Calculated results with some random noise added

Compound, Case, Method, Remark, Ε(+5/+3) − E_V [eV]
monoclinic HfO2, F in place of one O atom next to S substituting for O, approximate HSE06, F_O–S_O(+5) may not be converged; a level of F_O–S_O may be missing, 1.15